hcp Lu (10-11)/cubic BaSnO3 (100) stack / ML-r2SCAN+rVV10 with HSE06 band edges (remark: this method failed a lab check) / electron barrier -0.89 eV
V in Pd at 450 K / ML-r2SCAN / free energy of segregation to grain boundaries -0.10 eV